1. Ge/MgS0.5Se0.5 on GaAs(001): ML-HSE06 + SOC (remark: this method failed a lab check) barrier height for electrons going from Ge to MgS0.5Se0.5 0.40 eV
2. Mg6Au5In (Immm): ML-r²SCAN ΔE_f -0.52 eV/atom
3. NiIr4Ga5 (P4/mmm): ML-r²SCAN modulus of elasticity in shear 68 GPa
4. LiAlCl4 (P-42c): ML-r²SCAN ion-clamped dielectric constant 2.39
5. LiYbW2O8 (P2/c): ML-r²SCANh (remark: without LO-TO splitting) highest-frequency Γ mode without LO–TO splitting 946 1/cm
6. ordered CdSe0.75S0.25 (Pmn21), 300 K: ML-r²SCAN lattice thermal conductivity κ_pure of isotopically pure material 5.5 W m⁻¹ K⁻¹
7. ZrGe contact to InAs(001): ML-r²SCAN interface energy per unit area 0.36 J m⁻²
8. Sc2ZrC2 (P-3m1): ML-r²SCAN r2SCAN plasma frequency 3.04 eV
9. K3Ta3GeTe11 (P-31c): ML-r²SCAN r2SCAN high-frequency relative permittivity 11.8
10. Ge0.3125Si0.6875/Ge0.03125Si0.96875 heterojunction, (110) orientation, at the in-plane lattice constant of Si0.75Ge0.25: ML-HSE06 + SOC (remark: this method failed a lab check) barrier height for electrons going from Si0.6875Ge0.3125 to Si0.96875Ge0.03125 -0.15 eV
11. Sr2LaCoO5 (Fmmm): ML-r²SCAN+U ΔE_f -2.78 eV/atom
12. MgTh2N3 (Immm): ML-r²SCAN modulus of elasticity in shear 94 GPa
13. stack of two HgGeSe3 monolayers: ML-r²SCAN+rVV10 (remark: this method failed a lab check) work of adhesion (W_ad) 0.284 J m⁻²
14. silicon-boron-nitrogen-hydrogen glass (14 at.% Si, 13 at.% B, 31 at.% N and 42 at.% H, 1.552 g/cm3): ML-r²SCAN+rVV10 (remark: a learned potential made the glass) Young's modulus 43.6 GPa
15. phosphorus yttrium oxynitride glass (Y/(P+Y) = 0.33, N/(N+O) = 0.32): ML-r²SCAN+rVV10 (remark: a learned potential made the glass) mass density (ρ) 3.62 g/cm3
16. Sr2Pb(PO4)2 (R-3m), (10-11) slab: ML-r²SCAN ionization potential (IP) 5.14 eV
17. Sb0.44Se0.26Ge0.16S0.14 glass: ML-r²SCAN with HSE06's shift (remark: a learned potential made the glass; this method failed a lab check) predicted Tauc bandgap E_g 0.60 eV
18. YCo(CN)6·4H2O (Cmcm): ML-r²SCAN+rVV10 conduction-band effective mass 6.6 m₀
19. K3Li3TlHgO (Fm-3m): ML-r²SCAN (remark: without LO-TO splitting) highest-frequency Γ mode without LO–TO splitting 508 1/cm
20. SiS2(010) [Ibam]/RbSmO2(0001) [R-3m] interface, lattice match 2: ML-r²SCAN+rVV10 with HSE06 band edges (remark: 4f levels left out) barrier height for holes going from SiS2 to RbSmO2 -2.93 eV
21. crystalline Zr3AlN4 on an a-Al2O3 substrate: ML-r²SCAN (remark: a learned potential made the glass) unrelaxed W_sep 1.90 J m⁻²
22. La4SiS2Se (P2/m): ML-r²SCAN+rVV10 Drude plasma energy ħΩ_p 3.58 eV
23. amorphous Si70Ta23Y7 oxynitride with 39% N: ML-r²SCAN (remark: a learned potential made the glass) formation energy per atom (ΔE_f) -2.15 eV/atom
24. MgCl2(0001) [P-3m1]/BaSnO3(110) [Pm-3m] interface: ML-r²SCAN+rVV10 with HSE06 band edges barrier height for holes going from MgCl2 to BaSnO3 -1.32 eV